ML estimates for real and hypothetical materials

Fr2P2Pb3O9 (R-3m, #166) was studied in ML-r2SCAN+rVV10 shifted to the HSE06 gap, where its 589 nm absorption coefficient due to k-conserving transitions equals 0.0 per μm.
AlPb2SF5 (P21/c, #14) was studied in ML-r2SCAN shifted to the HSE06 gap, where its 589 nm absorption coefficient due to k-conserving transitions equals 0.0 per μm.
Be2H3F (Cmcm, #63) was studied in ML-r2SCAN shifted to the HSE06 gap, where its 589 nm absorption coefficient due to k-conserving transitions equals 0.0 per μm.
Within ML-r2SCAN shifted to the HSE06 gap, CaIn2TiO6 (P21, #4) is found to have a 589 nm absorption coefficient due to k-conserving transitions of 0.0 per μm.
Ti2Pt2InBi (P-1, #2) was studied in ML-r2SCAN shifted to the HSE06 gap, where its 589 nm absorption coefficient due to k-conserving transitions equals 58.3 per μm.
ordered Cs0.25Na0.75LiRuCl6 (C2/c, #15) was studied in ML-r2SCAN+rVV10 shifted to the HSE06 gap, where its 589 nm absorption coefficient due to k-conserving transitions equals 4.4 per μm.
SnSbS2Cl (P21/m) was studied in ML-r2SCAN+rVV10 shifted to the HSE06 gap, where its 589 nm absorption coefficient due to k-conserving transitions equals 5.7 per μm.
RbThHCl6 (Pm) was studied in ML-r2SCAN+rVV10 shifted to the HSE06 gap, where its 589 nm absorption coefficient due to k-conserving transitions equals 0.0 per μm.
RbBr4 (P21/c, #14) was studied in ML-r2SCAN+rVV10 shifted to the HSE06 gap, where its 589 nm absorption coefficient due to k-conserving transitions equals 0.0 per μm.
Rb3Eu2I2Br5 (I4/mmm, #139) was studied in ML-r2SCAN+rVV10 shifted to the HSE06 gap, where its 589 nm absorption coefficient due to k-conserving transitions equals 0.0 per μm.
Within ML-r2SCAN shifted to the HSE06 gap, AgBiGe2O6 (C2/c) is found to have a 589 nm absorption coefficient due to k-conserving transitions of 0.0 per μm.
Within ML-r2SCAN+U shifted to the HSE06 gap, SrTa12SnO21 (P2, #3) is found to have a 589 nm absorption coefficient due to k-conserving transitions of 14.7 per μm.
InSiS (R3m) was studied in ML-r2SCAN shifted to the HSE06 gap+SOC, where its 589 nm absorption coefficient due to k-conserving transitions equals 4.6 per μm.
Cs3Ba2USe6 (C2/m, #12) was studied in ML-r2SCAN+rVV10 shifted to the HSE06 gap, where its 589 nm absorption coefficient due to k-conserving transitions equals 0.0 per μm.
ZnSnSbAs (Cc, #9) was studied in ML-r2SCAN+rVV10 shifted to the HSE06 gap, where its 589 nm absorption coefficient due to k-conserving transitions equals 29.1 per μm.
Within ML-r2SCAN+rVV10 shifted to the HSE06 gap, C4H10Cl2CdN2 (C2/c, #15) is found to have a 589 nm absorption coefficient due to k-conserving transitions of 0.0 per μm.
Within ML-r2SCAN shifted to the HSE06 gap+SOC, RbBi3O4Cl2 (Amm2, #38) is found to have a 589 nm absorption coefficient due to k-conserving transitions of 0.0 per μm.
Na2SnBr2Cl2 (I4/mmm, #139) was studied in ML-r2SCAN+rVV10 shifted to the HSE06 gap, where its 589 nm absorption coefficient due to k-conserving transitions equals 0.2 per μm.
Within ML-r2SCAN shifted to the HSE06 gap, CsScF5 (Immm) is found to have a 589 nm absorption coefficient due to k-conserving transitions of 0.0 per μm.
Rb6Na4Ca2Ce5B3Se20 (R-3, #148) was studied in ML-r2SCAN+rVV10 shifted to the HSE06 gap, where its 589 nm absorption coefficient due to k-conserving transitions equals 0.0 per μm.
Within ML-r2SCAN+rVV10 shifted to the HSE06 gap, KInPo2 (I4/mcm, #140) is found to have a 589 nm absorption coefficient due to k-conserving transitions of 7.9 per μm.
Sn2FH6 (Fm-3m, #225) was studied in ML-r2SCAN shifted to the HSE06 gap, where its 589 nm absorption coefficient due to k-conserving transitions equals 0.0 per μm.
CaTl2NiF6 (P-1, #2) was studied in ML-r2SCAN shifted to the HSE06 gap, where its 589 nm absorption coefficient due to k-conserving transitions equals 0.0 per μm.
C15Li15N5O4 (P-1, #2) was studied in ML-r2SCAN+rVV10 shifted to the HSE06 gap, where its 589 nm absorption coefficient due to k-conserving transitions equals 0.0 per μm.